Estimates for ideal, clean interfaces

Im-3m Na (110)/P4₂/mnm ZnSb₂O₆ (100) stack
functional: ML-r2SCAN+rVV10
remark: this method failed a lab check: work of separation
work per unit area to separate the interface into two free surfaces: 2.1 J/m²

Fd-3m ZrMo₂ (111)/P-3m1 Ge₂As₂Te₅ (0001) stack
functional: ML-r2SCAN+rVV10
remark: this method failed a lab check: work of separation
work per unit area to separate the interface into two free surfaces: 2.8 J/m²

Ag (001) on a lithiophosphate-type Li₃PO₄ (110) substrate
functional: ML-r2SCAN+rVV10
remark: this method failed a lab check: a work of adhesion's change between two substrates
reversible work per unit area to separate the interface into two free surfaces: 0.4 J/m²

P6/mmm VB₂ (10-12)/Cmce Ga (111) stack
functional: ML-r2SCAN+rVV10
work per unit area to separate the interface into two free surfaces: 3 J/m²

P4/mmm CuAu (101)/Fd-3m Si (100) stack
functional: ML-r2SCAN+rVV10
remark: this method failed a lab check: work of separation
work per unit area to separate the interface into two free surfaces: 2.3 J/m²

Im-3m Ra (110)/Cmcm ZrSi₂ (010) stack
functional: ML-r2SCAN+rVV10
work per unit area to separate the interface into two free surfaces: 1.9 J/m²

Pnma TiB(001) on F-43m CuI(110)
functional: ML-r2SCAN+rVV10
remark: this method failed a lab check: work of separation
work per unit area to separate the interface into two free surfaces: 1.7 J/m²

CuAu (101) on a valentinite-type Sb₂O₃ (100) substrate
functional: ML-r2SCAN+rVV10
remark: this method failed a lab check: a work of adhesion's change between two substrates
reversible work per unit area to separate the interface into two free surfaces: 0.5 J/m²

I4/mmm MoSi₂ (110)/P6₃/mmc Zn (10-10) stack
functional: ML-r2SCAN+rVV10
work per unit area to separate the interface into two free surfaces: 2.5 J/m²

Fm-3m CoO (100)/Fm-3m LiI (100) stack
functional: ML-r2SCAN+rVV10
work per unit area to separate the interface into two free surfaces: 0.4 J/m²

Pm-3m VIr3(110) on Pm-3m FeRh(100)
functional: ML-r2SCAN+rVV10
work per unit area to separate the interface into two free surfaces: 5.6 J/m²

P63mc MoN(10-10) on Pm-3m ZrRh3(100)
functional: ML-r2SCAN+rVV10
work per unit area to separate the interface into two free surfaces: 4.5 J/m²

F-43m AlSb (110)/R-3m KLaO₂ (10-14) stack
functional: ML-r2SCAN+rVV10
work per unit area to separate the interface into two free surfaces: 0.8 J/m²

R-3m BaTiF₆ (01-12)/F-43m BeSe (100) stack
functional: ML-r2SCAN+rVV10
work per unit area to separate the interface into two free surfaces: 0.8 J/m²

Pnma PtSi(011) on Fddd Ag2SO4(001)
functional: ML-r2SCAN+rVV10
remark: this method failed a lab check: work of separation
work per unit area to separate the interface into two free surfaces: 1.7 J/m²

Pnma Cr₃C₂ (001)/P4/nmm SrTiN₂ (001) stack
functional: ML-r2SCAN+rVV10
remark: this method failed a lab check: work of separation
work per unit area to separate the interface into two free surfaces: 1.3 J/m²